Estimates for ideal, clean interfaces

monoclinic HfO2 (10-1) with a Ca2GeO4 (100) overlayer; ML-predicted r2SCAN+rVV10; work of separation: 2.05 J/m2